- Ru4Fe8V11Hf2Sr5Sb13S5 (space group P-4m2): ML-r2SCAN modulus of rigidity 49 GPa
- HfW2 contact on In2AsP(110): ML-r2SCAN with HSE06 band edges (remark: this method failed a lab check) n-type barrier height -0.1 eV
- Zn0.5625Mg0.4375S0.75Te0.25–AlAs heterointerface grown on ZnSe(001): ML-HSE06 + spin-orbit coupling (remark: this method failed a lab check) valence-band offset (first layer minus the second layer) -0.5 eV
- C8H13NO5S (space group Cmc21): ML-r2SCAN+rVV10 effective mass of electrons 6 m_e
- BiYLi2Te (space group R-3m): ML-r2SCAN mh 0.3 m_e
- antimony telluride iodide (space group Pnma), (1 0 1)-oriented surface: ML-r2SCAN valence band maximum below the vacuum level 5.7 eV
- In0.125Al0.8125Ga0.0625N–AlGaN (56.25% Al) heterointerface grown on AlN(0001): ML-HSE06 + spin-orbit coupling (remark: this method failed a lab check) valence-band offset (first layer minus the second layer) 0.0 eV
- MgZn2Te3 (space group Cc), (010) surface: ML-RPBE energy of carbon adsorption with the revised Perdew–Burke–Ernzerhof (RPBE) functional 4.7 eV
- Y3W2N6 (space group I4/mmm), (112) surface: ML-r2SCAN surface energy γ 1.4 J/m²
- Zn2TeSe (space group Cm), tellurium-on-zinc antisite defect, in the growth that favours it most: ML-r2SCAN with HSE06 band edges (remark: further charges may be stable) E_form (EF at midgap) 2.2 eV
- Fm-3m ScAs(100) on P42/mnm MgTa2O6(100): ML-r2SCAN+rVV10 with HSE06 band edges (remark: this method failed a lab check) n-type barrier height 0.5 eV
- Hg2NiKS4O16 (space group I41md): ML-r2SCAN+U (remark: without LO-TO splitting) ω_max(Γ) 1246 1/cm